Machine-learning estimates, not calculations

crystal & theory & remark & work of separation W$_{sep}$ [J/m²] \\
\hline
P63/mmc Ru(0001) on R-3c InF3(0001) & ML-predicted r²SCAN+rVV10 & this method failed a lab check: work of separation & 1.1 \\
monoclinic SrGa$_{4}$O$_{7}$(001)/half-Heusler YPtSb(110) & ML-predicted r²SCAN+rVV10 & - & 2.1 \\
tetragonal ZrH$_{2}$(112)/fcc Au(100) & ML-predicted r²SCAN+rVV10 & - & 2.5 \\
trigonal Zr$_{5}$Te$_{6}$(10$\bar{1}$0)/xenotime TbPO$_{4}$(100) & ML-predicted r²SCAN+rVV10 & this method failed a lab check: work of separation & 0.7 \\
hexagonal WC(10$\bar{1}$0)/orthorhombic LaYO$_{3}$(100) & ML-predicted r²SCAN+rVV10 & this method failed a lab check: work of separation & 1.7 \\
AgMg(110) on BaO(001) (rock salt structure) & ML-predicted r²SCAN+rVV10 & this method failed a lab check: a work of adhesion's change between two substrates & 0.8 \\
cubic Co$_{2}$MnSi(211)/tetragonal Mo$_{3}$B$_{2}$(100) & ML-predicted r²SCAN+rVV10 & - & 4.1 \\
C2/m Ni3Sn4(20-1) on R-3m PtTe(0001) & ML-predicted r²SCAN+rVV10 & - & 1.1 \\
Cmcm ZrTe5(010) on P-3m1 CaI2(0001) & ML-predicted r²SCAN+rVV10 & this method failed a lab check: work of separation & 0.2 \\
hcp Er(0001)/antiperovskite Ti$_{3}$InN(111) & ML-predicted r²SCAN+rVV10 & - & 3.4 \\
β-W(110)/D0a TaNi$_{3}$(010) & ML-predicted r²SCAN+rVV10 & - & 5.4 \\
fcc Al(110)/rhombohedral AlF$_{3}$(01$\bar{1}$2) & ML-predicted r²SCAN+rVV10 & this method failed a lab check: work of separation & 0.4 \\
Rh(111) on top of SnO$_{2}$(100) & ML-predicted r²SCAN+rVV10 & this method failed a lab check: a work of adhesion's change between two substrates & 1.7 \\
orthorhombic Mo$_{2}$C(111)/orthorhombic CaSO$_{4}$(010) & ML-predicted r²SCAN+rVV10 & this method failed a lab check: work of separation & 0.7 \\
La(001) on Ru-ended RuSi(111) (caesium chloride structure) & ML-predicted r²SCAN+rVV10 & this method has passed no lab check, and failed one on pairs that react & 3.8 \\
orthorhombic AuSn$_{4}$(110)/trigonal SrMg$_{2}$Bi$_{2}$(10$\bar{1}$1) & ML-predicted r²SCAN+rVV10 & this method failed a lab check: work of separation & 0.6 \\
P63/m Nb3Se4(10-10) on F-43m BeS(110) & ML-predicted r²SCAN+rVV10 & this method failed a lab check: work of separation & 1.1 \\
tetragonal Mo$_{2}$B(001)/cubic YPt$_{3}$(110) & ML-predicted r²SCAN+rVV10 & - & 5 \\
CsCl-type TmTl(111)/bcc Mo(110) & ML-predicted r²SCAN+rVV10 & - & 3 \\
β-Mo$_{2}$N(101)/C15 HfMo$_{2}$(110) & ML-predicted r²SCAN+rVV10 & - & 5.1 \\
fcc Cu(110)/orthorhombic PdSe$_{2}$(001) & ML-predicted r²SCAN+rVV10 & this method failed a lab check: work of separation & 1.4 \\
trigonal SrZn$_{2}$P$_{2}$(0001)/cubic SrS(100) & ML-predicted r²SCAN+rVV10 & - & 0.6 \\
orthorhombic PtSi(011)/rock-salt PaAs(100) & ML-predicted r²SCAN+rVV10 & - & 2 \\
tetragonal K$_{2}$HgO$_{2}$(001)/stannite Ag$_{2}$ZnSnS$_{4}$(001) & ML-predicted r²SCAN+rVV10 & - & 0.6 \\